Machine-learning estimates, not calculations

According to ML-r2SCAN+rVV10, Pnma PdGe(111) with a Pm-3m SmRh(110) overlayer has a work of separation W_sep of 2.7 J m⁻².